formula  symmetry  method  estimated band gap [eV]
ZnIn₄As₄Se  R3m  ML-GW (G0W0 from HSE06)  0.59
Cu2Ga2Se3S  C2  ML-HSE06  1.56
Ni₁₉FeO₂₀  C2/m  ML-HSE06  2.88
BiLu₂O₃F₃  P2₁/c  ML-DD-RSH-CAM with spin-orbit coupling  5.59
Ag₃B₅O₉  C2  ML-HSE06  3.32
BiNb₃O₉  C2  ML-HSE06  3.87
Sr3MgCo2FeO8  P-4  ML-HSE06  1.92
LiMgCdBeScSe₅  P1  ML-HSE06  2.57
Hf₅ZrN₃  C2/m  ML-HSE06  0.00
UO₃  Fdd2  ML-HSE06  3.69
Cr₂Ga₃Fe₁₃O₂₈  Pna2₁  ML-HSE06  1.91
KGeIO₆  P312  ML-HSE06  4.74